Rough figures, taken from calculations and perturbed at random

[approximate HSE06] zircon-type HfSiO4, N-on-O substitution adjacent to substitutional Y on the Hf site: thermodynamic charge transition level (-1/-2) from the valence band = 2.96 eV
[approximate HSE06] rock-salt MgO, first-neighbour pair formed by substitutional Al on the Mg site and an empty O lattice site (remark: at or just beyond a band edge in HSE06): transition level above valence band (+1/0) = 6.85 eV